Surrogate-model predictions

Calculations on the (v(Zr) + La(Hf)) complex in HfZrO4 (space group Pc, monoclinic) (ordered alloy structure) with ML-HSE06 hybrid DFT (remark: shallow levels aren't counted) yield a (-2/-3) CTL above the VBM of 1.91 eV.